Surrogate-model predictions

Crystal & Theory & Remark & Work of separation [J/m²] \\
\hline
Cmcm ZrGe2(021) on I4/mmm Cs2HgO2(101) & ML-r2SCAN+rVV10 & this method failed a lab check: work of separation & 0.4 \\
R-3m Ti8C5(01-12) on P42/mnm MgF2(100) & ML-r2SCAN+rVV10 & this method failed a lab check: work of separation & 0.9 \\
ZrGe (010) (Pnma) on a TaMoN (001) (P4/nmm) substrate & ML-r2SCAN+rVV10 & - & 1.7 \\
C (100) (Fd-3m) on a LaInO$_{3}$ (100) (Pnma) substrate & ML-r2SCAN+rVV10 & - & 2.2 \\
CoPt (001) (P4/mmm) on a MgPd (111) (Pm-3m) substrate & ML-r2SCAN+rVV10 & - & 3.2 \\
Ni$_{3}$P (110) (I-4) on a HfH$_{2}$ (101) (I4/mmm) substrate & ML-r2SCAN+rVV10 & - & 2.9 \\
Ru$_{2}$Si (001) (Pnma) on a MnIr (112) (P4/mmm) substrate & ML-r2SCAN+rVV10 & - & 5.3 \\
Cs (110) (Im-3m) on a LaNi$_{2}$ (100) (Fd-3m) substrate & ML-r2SCAN+rVV10 & - & 0.7 \\
DyH$_{2}$ (111) (Fm-3m) on an Y$_{3}$TaO$_{7}$ (110) (C222$_{1}$) substrate & ML-r2SCAN+rVV10 & this method failed a lab check: work of separation & 1.8 \\
NbO (100) (Pm-3m) on a LiPd (10-10) (P-6m2) substrate & ML-r2SCAN+rVV10 & - & 3.4 \\
YRh$_{2}$ (111) (Fd-3m) on a Ta$_{2}$N (0001) (P-31m) substrate & ML-r2SCAN+rVV10 & - & 4.2 \\
Al(001) on HfN(001) (rock salt structure) & ML-r2SCAN+rVV10 & this method has passed no lab check, and failed one on pairs that react & 2.1 \\
P63/mmc Dy(10-11) on I4/mmm TiAl3(112) & ML-r2SCAN+rVV10 & - & 2.5 \\
SrSb$_{2}$O$_{6}$ (11-20) (P-31m) on an Ag$_{2}$GeO$_{3}$ (010) (P2$_{1}$2$_{1}$2$_{1}$) substrate & ML-r2SCAN+rVV10 & - & 1.5 \\
Fm-3m ThO2(111) on Cccm SrGa2Te4(010) & ML-r2SCAN+rVV10 & - & 0.5 \\
interface between TiAl (101) and TeO$_{2}$ (101) & ML-r2SCAN+rVV10 & this method failed a lab check: a work of adhesion's change between two substrates & 3.3 \\
AgScSe$_{2}$ (10-10) (P-3m1) on a NaErS$_{2}$ (0001) (R-3m) substrate & ML-r2SCAN+rVV10 & - & 0.5 \\
P-3m1 La2O2S(01-11) on Pnnm CaBr2(110) & ML-r2SCAN+rVV10 & - & 0.4 \\
FeCo (110) (Pm-3m) on a NbRu (111) (P4/mmm) substrate & ML-r2SCAN+rVV10 & - & 4.4 \\
Fm-3m HoS(100) on P63/mmc WS2(0001) & ML-r2SCAN+rVV10 & this method failed a lab check: work of separation & 0.8 \\
P63/mmc Pt2Si3(0001) on Cmcm DyCl3(021) & ML-r2SCAN+rVV10 & this method failed a lab check: work of separation & 0.7 \\
P21/c Pd7Se2(001) on I4/mmm TiH2(101) & ML-r2SCAN+rVV10 & - & 2.2 \\
Hf$_{5}$Ge$_{3}$ (10-10) (P6$_{3}$/mcm) on a BaSrTi$_{2}$O$_{6}$ (100) (I4mm) [perovskite (110)] substrate & ML-r2SCAN+rVV10 & this method failed a lab check: work of separation & 2.6 \\
Fe(110) on Cu2O(111) (cuprite structure) & ML-r2SCAN+rVV10 & this method failed a lab check: a work of adhesion's change between two substrates & 2.7 \\